Surrogate-model predictions

We ran ML-r²SCAN+rVV10 on PtGe2(110) (Pnnm) covered by Ni2Si(101) (Pnma) and found that its work of separation W_sep is 2.54 J/m^2.

When TaTe2(20-1) (C2/m) covered by VTc(111) (Pm-3m) is calculated with ML-r²SCAN+rVV10, the work of separation W_sep is 1.84 J/m^2.

We ran ML-r²SCAN+rVV10 on HfTe3(001) (P2_1/m) covered by ZrIr3(100) (Pm-3m) and found that its work of separation W_sep is 2.32 J/m^2.

We ran ML-r²SCAN+rVV10 on MgGeAs2(110) (I-42d) covered by LaZn5(10-10) (P6/mmm) (remark: this method failed a lab check: work of separation) and found that its work of separation W_sep is 1.96 J/m^2.

We ran ML-r²SCAN+rVV10 on K(110) (Im-3m) covered by ThTe(111) (Pm-3m) and found that its work of separation W_sep is 0.62 J/m^2.

We ran ML-r²SCAN+rVV10 on CaPtO3(110) (Cmcm) covered by TiSi2(010) (Cmcm) (remark: this method failed a lab check: work of separation) and found that its work of separation W_sep is 4.07 J/m^2.

When Ca3BN3(110) (P4/mmm) covered by Rh(110) (Fm-3m) is calculated with ML-r²SCAN+rVV10 (remark: this method failed a lab check: work of separation), the work of separation W_sep is 2.08 J/m^2.

We ran ML-r²SCAN+rVV10 on I4/m Ti5Te4(110) on Cmc21 Gd3GaO6(110) (remark: this method failed a lab check: work of separation) and found that its work of separation W_sep is 0.84 J/m^2.